1. GaCuThS₃ (Cmcm, #63): ML-r²SCAN low-frequency dielectric constant 25.3
2. BiMo2O7 (P-1), (100) surface: ML-r²SCAN surface energy 0.40 J m⁻²
3. Ra28Cu9As7S22 (P-3m1), interstitial As, in the growth that favours it most: ML-r2SCAN+rVV10 with HSE06 band edges (remark: further charges may be stable) E_form (EF at midgap) 1.36 eV
4. Sr₂CuO₂Cl (R3̄m, #166): ML-HSE high-frequency dielectric constant 3.21
5. Cs₂HgPu₃O₁₂ (C2/m, #12): ML-HSE estimated E_gap 2.27 eV
6. film of trigonal neodymium oxysulfide (011̄1) on hexagonal tungsten diselenide (0001): ML-r2SCAN+rVV10 (remark: this method failed a lab check) work of separation per unit area 0.39 J m⁻²
7. Zn₁₂Cd₅Pb₈O₂₅ (P4̄n2, #118): ML-r²SCAN incompressibility 80 GPa
8. tetragonal ditungsten boride (211) on a cubic calcium sulfide (100) substrate: ML-r2SCAN+rVV10 with HSE06 band edges (remark: this method failed a lab check) electron Schottky barrier 0.70 eV